| Crystal | Space group | Case | Functional | Remark | Result |
|---|---|---|---|---|---|
| monoclinic MgPd8In2 | No. 15 | - | ML-DFT (r2SCAN) | - | bulk modulus K 147 GPa |
| rutile-type GeO2(110)/Zr(0001) interface | - | - | ML-r2SCAN+rVV10 with HSE06 band edges | - | n-type Schottky barrier 0.4 eV |
| orthorhombic yttrium titanium tantalate | No. 33 | temperature: 300 | ML-DFT (r2SCAN) | - | isotope-pure κ_ph at room temperature, averaged over directions (BTE, r2SCAN) 5 W/(m K) |
| orthorhombic Rh2In3Te | No. 42 | - | ML-DFT (r2SCAN) | - | shear modulus of elasticity 40 GPa |
| amorphous Hf73Sr17Al10 oxide | - | - | ML-r2SCAN+rVV10 | a learned potential made the glass | density 8.0 g cm⁻³ |
| cubic Cu3NbSe4(100)/zircon-type CaCrO4(101) | - | - | ML-r2SCAN+rVV10 with HSE06 band edges | - | ΔE_v (Cu3NbSe4 relative to CaCrO4) 2.1 eV |
| GaPSb (87.5% Sb)/InAlAs (75% In) heterojunction, coherently strained to (001)-oriented GaAs | - | - | ML-HSE06 + SOC | this method failed a lab check | ΔE_v (GaP0.125Sb0.875 relative to In0.75Al0.25As) 0.9 eV |
| monoclinic NaCa2ScSb2N6 | No. 12 | (101) surface | ML-r2SCAN+rVV10 | - | ionization potential 4.1 eV |
| HfS2 monolayer supported on TaC(100) | - | - | ML-r2SCAN+rVV10 with HSE06 band edges | this method failed a lab check | n-type Schottky barrier 0.3 eV |
| trigonal BeWHfO6 | No. 149 | - | ML-DD-r2SCANH with spin-orbit coupling | - | estimated energy band gap 4.5 eV |
| R-3m MgCN2(01-12) on P-4m2 InGaSb2(100) [zincblende (110)] | - | - | ML-r2SCAN+rVV10 with HSE06 band edges | - | ΔE_v (MgCN2 relative to InGaSb2) -2.1 eV |
| rhombohedral Al5Co3Sn5Pd3 | No. 166 | - | ML-DFT (r2SCAN) | - | plasma frequency ω_p 4.2 eV |